These calculated values have been blurred a little, so none is exact.

As for Sb_As at the Al₀.₅Ga₀.₅As/GaAs(001) interface (sheet concentration of 1.56×10¹⁴ atoms/cm²), the segregation energy E_seg from the GaAs interior with approximate HSE06 comes out at 0.02 eV.
For a system consisting of Bi_As at the In₀.₂₅Ga₀.₇₅As/GaAs(001) interface (sheet concentration of 1.56×10¹⁴ atoms/cm²), the approximate r²SCAN segregation energy E_seg from the In₀.₂₅Ga₀.₇₅As interior is about 0.02 eV.
The segregation energy E_seg from the Al₀.₂₅Ga₀.₇₅As interior obtained with approximate r²SCAN for the Mg-on-Al or Mg-on-Ga substitutional defect at the interface of Al₀.₂₅Ga₀.₇₅As on (001) GaAs (sheet concentration of 1.56×10¹⁴ atoms/cm²) is about -0.02 eV.
The segregation energy E_seg from the In₀.₂₅Ga₀.₇₅As interior for C in place of As at the interface of In0.25Ga0.75As on GaAs(001) (0.78×10¹⁴ per cm²), according to approximate r²SCAN, is about 0.02 eV.
Within the approximate r²SCAN approximation, the E(impurity at interface) − E(impurity in bulk Si) for Be_Ge or Be_Si at the Si₀.₇₅Ge₀.₂₅/Si(001) interface (sheet concentration of 0.84×10¹⁴ atoms/cm²) (remark: the alloy is an ordered stand-in) takes the value -0.37 eV.
Note that the approximate r²SCAN segregation energy E_seg from the Si₀.₅Ge₀.₅ interior for Na as an interstitial at the interface of Si0.5Ge0.5 on Si(001) (0.84×10¹⁴ per cm²) (remark: the alloy is an ordered stand-in) is about 0.01 eV.
Checked the approximate HSE06 E(impurity at interface) − E(impurity in bulk Ge) for S in place of Ge at the interface of GaAs on Ge(001) (1.55×10¹⁴ per cm²) and got -0.73 eV.
When the Na interstitial at the interface between Ge and the Si(111) substrate (sheet concentration of 1.95×10¹⁴ atoms/cm²) is treated with approximate HSE06, the E(impurity at interface) − E(impurity in bulk Ge) is -0.08 eV.
In the case of B_Ge or B_Si at the Si₀.₇₅Ge₀.₂₅/Si(110) interface (sheet concentration of 1.19×10¹⁴ atoms/cm²) (remark: the alloy is an ordered stand-in), the segregation energy E_seg from the Si₀.₇₅Ge₀.₂₅ interior from approximate r²SCAN is about 0.06 eV.
Checked the approximate r²SCAN E(impurity at interface) − E(impurity in bulk Si) for H as an interstitial at the interface of Si0.5Ge0.5 on Si(001) (1.69×10¹⁴ per cm²) (remark: the alloy is an ordered stand-in) and got about 0.00 eV.
With the approximate HSE06 functional, the E(impurity at interface) − E(impurity in bulk Si) for the Ge/Si(110) heterojunction with Sb on an interfacial Ge or Si site (sheet concentration of 1.59×10¹⁴ atoms/cm²) works out to 0.1 eV.
Checked the approximate r²SCAN E(impurity at interface) − E(impurity in bulk Ge) for interstitial chlorine at the interface of GaAs grown on (001)-oriented germanium (sheet concentration of 1.55×10¹⁴ atoms/cm²) (remark: another sort of site lies lower) and got -0.19 eV.
Approximate r²SCAN puts the segregation energy E_seg from the Si₀.₅Ge₀.₅ interior for Be_Ge or Be_Si at the Si₀.₅Ge₀.₅/Si(001) interface (sheet concentration of 1.69×10¹⁴ atoms/cm²) (remark: the alloy is an ordered stand-in) at 0.1 eV.
The approximate r²SCAN value of the segregation energy E_seg from the In₀.₅Al₀.₅As interior for the Si-on-Al or Si-on-In substitutional defect at the interface of In₀.₅Al₀.₅As on (001) InP (sheet concentration of 0.72×10¹⁴ atoms/cm²) is -0.31 eV.
Our approximate r²SCAN estimate of the E(impurity at interface) − E(impurity in bulk Si) for interstitial hydrogen at the interface of Si₀.₇₅Ge₀.₂₅ grown on (001)-oriented silicon (sheet concentration of 0.84×10¹⁴ atoms/cm²) (remark: the alloy is an ordered stand-in) is 0.05 eV.
With the approximate HSE06 functional, the segregation energy E_seg from the AlN interior for the In-on-Al or In-on-Ga substitutional defect at the interface of AlN on (0001) GaN (sheet concentration of 2.85×10¹⁴ atoms/cm²) works out to 0.02 eV.
In this work, the segregation energy E_seg from the Si₀.₂₅Ge₀.₇₅ interior for substitutional S on Ge or Si sites at the Ge/Si₀.₂₅Ge₀.₇₅(001) interface (sheet concentration of 0.79×10¹⁴ atoms/cm²) (remark: the alloy is an ordered stand-in) at the approximate r²SCAN level is about 0.02 eV.
